Task: estimate the ML-HSE06 hybrid DFT result for a neutral O vacancy in GdHf6NbO16 [P1] (O-rich).
Answer: formation enthalpy 5.90 eV

Q: What does ML-r2SCAN+rVV10 give for one tellurium and one indium atom with their lattice sites swapped in Cu7In7HfTe11S4 [Cc] (charge: 0)?
A: The formation energy of a close antisite pair is 2.53 eV.

Task: estimate the ML-r2SCAN meta-GGA result for Lu3Pd deposited on a-Al2O3 (remark: a learned potential made the glass; this method failed a lab check).
Answer: Φ_m,eff 3.39 eV

Task: estimate the ML-r2SCAN meta-GGA result for OsTh3 [Cmcm] (remark: without LO-TO splitting).
Answer: highest phonon wavenumber at q = 0 (without LO–TO splitting) 121 cm^-1

Q: What does ML-r2SCAN with HSE06's shift give for Si5Sb36Te59 glass (remark: a learned potential made the glass; this method failed a lab check)?
A: The estimated Tauc gap is 0.75 eV.

Task: estimate the ML-r2SCAN+U and HSE06 result for InMn2CaF9 [C2/c].
Answer: ε_∞ 2.15

Task: estimate the ML-r2SCAN meta-GGA result for PdCoCrSrP3 [C2/m].
Answer: G-modulus 43.0 GPa

Q: What does ML-r2SCAN meta-GGA give for AuBi2Se [C2]?
A: The formation enthalpy is -0.11 eV/atom.

Q: What does ML-r2SCAN+rVV10 give for 2L-Ta3GeTe6 (remark: this method failed a lab check)?
A: The ideal work of separation is 0.364 J m⁻².

Q: What does ML-r2SCAN+rVV10 with HSE06 band edges give for the point defect V_Al in Al2Ag2Po3Se [C2] (growth conditions most conducive to defect formation) (remark: further charges may be stable)?
A: The formation energy ΔE_f with the Fermi level at the center of the bandgap is 1.72 eV.

Task: estimate the ML-r2SCAN+rVV10 result for Sn2SrPo3 [P-3m1].
Answer: bulk elastic modulus 38.8 GPa

Task: estimate the ML-r2SCAN meta-GGA result for MgTeO4 [C2/c].
Answer: CBM effective mass 0.45 m₀

Task: estimate the ML-r2SCAN+rVV10 result for Ca3Lu4O9 [P21/m].
Answer: CBM effective mass 0.73 m₀

Q: What does ML-r2SCAN+rVV10 with HSE06 band edges give for Pd5B2(11-1)/Cu3NbSe4(110) (remark: this method failed a lab check)?
A: The E_c − E_F at the interface is 1.07 eV.

Q: What does ML-r2SCAN with HSE06's shift give for In24Sn17Se59 glass (remark: a learned potential made the glass; this method failed a lab check)?
A: The estimated Tauc gap is 1.03 eV.

Q: What does ML-r2SCAN meta-GGA give for GaPbBaLiSe4 [Imma]?
A: The ε_∞ is 7.47.

Q: What does ML-r2SCAN+rVV10 with HSE06 band edges give for I vacancy in Ga2SnI6 [R3] (remark: further charges may be stable)?
A: The (0/1+) charge transition level above the VBM is 1.06 eV.

Task: estimate the ML-r2SCAN meta-GGA result for the (001) HfSe surface [P4/nmm].
Answer: work function 3.44 eV

Q: What does ML-r2SCAN meta-GGA give for TaCsN2 [Pna21]?
A: The formation enthalpy is -1.10 eV/atom.

Q: What does ML-r2SCAN meta-GGA give for largely disordered Mo3La deposited on a-HfO2 (remark: a learned potential made the glass; this method failed a lab check)?
A: The Φ_m,eff is 3.45 eV.

Q: What does ML-r2SCAN meta-GGA give for the (011) surface of Ba3Y2Sn2Ge [Cmcm]?
A: The E_surf is 0.62 J m⁻².

Task: estimate the ML-r2SCAN+rVV10 result for AgLa5O8 [I-4].
Answer: estimated band-gap energy 2.78 eV

Q: What does ML-r2SCAN with hybrid band edges give for a-Zn0.9Zr0.1S1.1/1L MoSe2 (remark: a learned potential made the glass; this method failed a lab check)?
A: The conduction band offset ΔE_c (positive if lower in MoSe2) is 1.29 eV.

Q: What does ML-r2SCAN meta-GGA give for AgNi4Fe3 [P4/mmm]?
A: The estimated band-gap energy is 0.00 eV.

Q: What does ML-r2SCAN+rVV10 give for amorphous Ti42Zr32Hf26 oxide (remark: a learned potential made the glass)?
A: The E-modulus is 135 GPa.

Q: What does ML-r2SCAN+rVV10 with HSE06 band edges give for PbTe(100) with a NdCuS2(001) overlayer (remark: 4f levels left out)?
A: The valence band offset ΔE_v (positive if lower in PbTe) is -0.67 eV.

Task: estimate the ML-HSE06 hybrid DFT result for In2BeS4 [R3m].
Answer: estimated band-gap energy 1.32 eV

Q: What does ML-r2SCAN meta-GGA give for an amorphous SiO2/HfO2 stack with an oxide layer whose cations are 50% tantalum and 50% vanadium (remark: a learned potential made the glass; this method failed a lab check; the HfO2 is largely crystalline)?
A: The V_t shift is -0.288 V.

Q: What does ML-r2SCAN meta-GGA give for 51.3SrO·44SiO2·4.7Al2O3 glass (remark: a learned potential made the glass)?
A: The estimated gap with tail states is 4.19 eV.

Q: What does ML-r2SCAN with HSE06 band edges give for the point defect Dy_Cd in ordered Cd0.2Zn0.8Se [I-4m2] (growth conditions most conducive to defect formation) (remark: further charges may be stable)?
A: The formation energy ΔE_f with the Fermi level at the center of the bandgap is 0.83 eV.

Task: estimate the ML model of the study of a defect (r2SCAN, against HSE06's band edges) result for the point defect Cu_i in ordered Hf0.75Ti0.25O2 [P-1] (remark: further charges may be stable).
Answer: defect formation energy for a midgap Fermi level, minimized over the allowed atomic chemical potentials 1.82 eV

Task: estimate the ML-r2SCAN+rVV10 result for Mg2Si(111)/AgGaTe2(101) (remark: this method failed a lab check).
Answer: work of separation W_sep 0.69 J m⁻²